formula & symmetry & system & functional & result \\
\hline
Ni$_{4}$Ag$_{4}$RhO$_{11}$ & Immm, #71 & - & ML-r2SCAN+U & average phonon frequency 328 cm-1 \\
Sc$_{2}$MoCo & P4/mmm, #123 & - & ML-DFT-r2SCAN & interband contribution to ε$_{2}$ at 1 eV 40.1 \\
NaLu(SeO4)2 & P-1 & - & ML-DFT-r2SCAN & valence band DOS mass 7.4 m0 \\
ZnW$_{3}$(PO$_{4}$)$_{6}$ & R3, #146 & - & ML-r2SCAN+U & conduction-band effective mass along c 5.4 m0 \\
CsCrNb$_{2}$O$_{7}$ & P2/c, #13 & - & ML-r2SCAN+U & energy of zero-point lattice vibrations 67.9 meV per atom \\
Sr$_{3}$LaCu$_{2}$S$_{8}$ & Amm2, #38 & - & ML-r2SCAN+U & characteristic Debye temperature Θ 313 K \\
Hf$_{2}$Al$_{8}$Si$_{3}$NiGe$_{4}$ & P$\bar{4}$2$_{1}$m, #113 & - & ML-DFT-r2SCAN & worst-axis ρ$_{0λ}$ 92 ×10⁻¹⁶ Ω m² \\
Cu$_{3}$Co (1 1 0) & Pm$\bar{3}$m, #221 & - & ML-DFT-r2SCAN & azimuthally averaged tensile surface stress 1.66 N/m \\
NiHPO$_{4}$ & R$\bar{3}$, #148 & - & ML-DFT-r2SCAN & stiffness matrix element C$_{12}$ 62 GPa \\
Y$_{2}$MnRh$_{3}$ & R$\bar{3}$m, #166 & - & ML-DFT-r2SCAN & figure of merit ρλ along the optimal transport axis 15.4 ×10⁻¹⁶ Ω m² \\
Sr3GdAuO6 & R-3c & at 300 K & ML-DFT-r2SCAN & median mean free path Λ of thermal energy carriers 25.8 nm \\
ordered Sn$_{0.25}$Si$_{0.75}$O$_{2}$ & P3$_{2}$21, #154 & - & ML-DFT-HSE06 & estimated E$_{g}$ (direct) 5.90 eV \\
ScAl$_{3}$CoSbO$_{10}$ & Cc, #9 & - & ML-DFT-r2SCAN & average phonon frequency 438 cm-1 \\
film of cubic NaBr(110) on tetragonal NdSF(001) & - & - & ML-r2SCAN+rVV10 & interface dipole barrier -1.02 eV \\
La$_{2}$RhCuZn$_{4}$ & Amm2, #38 & - & ML-DFT-r2SCAN & interband contribution to ε$_{2}$ at 3 eV 12.7 \\
La$_{6}$MnSn$_{2}$S$_{14}$ & P3, #143 & - & ML-r2SCAN and PBEsol+U & magnitude of d$_{h}$ 8.98 pC/N \\